ML estimates (not first-principles results).

Crystal, Symmetry, System, Method, Remark, Result
TiAl (101) on layered boron nitride-type BN (0001), -, -, ML-r2SCAN+rVV10 with HSE06 band edges, -, electron barrier 3.1 eV
ScSe (100) (Fm-3m)/BiGaO₃ (001) (Pcca), -, -, ML-r2SCAN+rVV10 with HSE06 band edges, this method failed a lab check, electron barrier 0.1 eV
intermetallic Sr₃AlSn₃(001) surface, "C2/m, No. 12", -, ML-DFT-r2SCAN, -, work function 3.2 eV
La₂Hf₂O₇ (110) (Fd-3m) grown on BaPtO₃ (110) (Cmcm), -, -, ML-r2SCAN+rVV10, this method failed a lab check, work of separation 1.2 J/m²
intermetallic TiPt₂(11-1) surface, "P2₁/m, No. 11", -, ML-r2SCAN+rVV10, -, work function 4.8 eV
intermetallic CaMo₄Ru₄₅Fe₆, "P-6m2, No. 187", -, ML-DFT-r2SCAN, -, shear modulus 152 GPa
indium zinc cobalt sulfide InZn₈Co₁₅S₃₂, "R-3m, No. 166", -, ML-DFT-r2SCAN, -, shear modulus 57 GPa
amorphous Lu0.9Si0.1O1.55 on Ge, -, -, ML-r2SCAN with hybrid band edges, a learned potential made the glass; this method failed a lab check, electron barrier 2.8 eV
Ba₄Ga₂BiSbTe₃(212) surface, "P-1, No. 2", from the bulk band edges, ML-DFT-HSE06, -, ionization energy 3.9 eV
TaB2 on N-terminated diamond(001), -, -, ML-r2SCAN with HSE06 band edges, this method failed a lab check, electron barrier 3.4 eV
nickel iridium oxide Ni₈IrO₁₅, "Pmmn, No. 59", -, ML-r2SCAN+rVV10, -, bulk modulus 161 GPa
KLa₂SbTe₂(0001) surface, "P-3m1, No. 164", -, ML-r2SCAN+rVV10, -, ionization energy 1.9 eV
intermetallic Zr₃Au, "P4/mmm, No. 123", -, ML-DFT-r2SCAN, -, bulk modulus 116 GPa
stack with a mixed oxide of terbium (75%) and promethium (25%) between amorphous SiO₂ and amorphous HfO₂, -, -, ML-DFT-r2SCAN, a learned potential made the glass; this method failed a lab check; the HfO2 is largely crystalline, threshold shift -0.45 V
rubidium tin molybdenum oxide Rb₄Sn₆Mo₅O₂₀, "Pbam, No. 55", -, ML-r2SCAN+rVV10, -, estimated band gap 0.9 eV
amorphous Ge30Se41B29, -, -, ML-r2SCAN+rVV10, a learned potential made the glass, density 4.3 g/cm³